Calculated results with some random noise added

monoclinic HfO2, Al_Hf substitution next to substitutional Si on the Hf sublattice by approximate HSE06 → position of the 0/-1 level above the VBM 0.67 eV